Surrogate-model predictions

* I4̄2d ZnSnAs₂(110) with a Cmcm YGe(111) overlayer: surrogate r2SCAN+rVV10 (remark: this method failed a lab check: work of separation) interfacial work of separation 1.43 J m⁻²
* Pm-3m LaPb3(111) on P-3m1 MgBr2(0001): surrogate r2SCAN+rVV10 (remark: this method failed a lab check: work of separation) interfacial work of separation 0.26 J m⁻²
* P6/mmm SrPd₅(112̄1) with a P6₃/mmc Pt₂Si₃(0001) overlayer: surrogate r2SCAN+rVV10 interfacial work of separation 3.4 J m⁻²
* Pm3̄m PrB₆(111) with a Fd3̄m YIr₂(111) overlayer: surrogate r2SCAN+rVV10 interfacial work of separation 2.94 J m⁻²
* Fm-3m LiBr(100) on Fm-3m CaO(100): surrogate r2SCAN+rVV10 interfacial work of separation 0.36 J m⁻²
* Cr(110)/TiAl-terminated Ti₃AlC(111) stack: surrogate r2SCAN+rVV10 (remark: this method has passed no lab check, and failed one on pairs that react) interfacial work of separation 4.42 J m⁻²
* R-3m Ge4As2Te7(0001) on I4/m Ga2Te5(100): surrogate r2SCAN+rVV10 interfacial work of separation 0.24 J m⁻²
* P3̄m1 Ti₂O(011̄1) with a P4̄2₁c Pd₄S(110) overlayer: surrogate r2SCAN+rVV10 interfacial work of separation 3.77 J m⁻²